Surrogate-model predictions

Compound	Functional	Work of separation [J/m²]
Cr2AlC(0001) (P63/mmc) on top of NiSi(001) (Pnma)	ML-predicted r2SCAN+rVV10	4.45
ZrB2(11-20) (P6/mmm) on top of NiB(110) (Cmcm)	ML-predicted r2SCAN+rVV10	4.12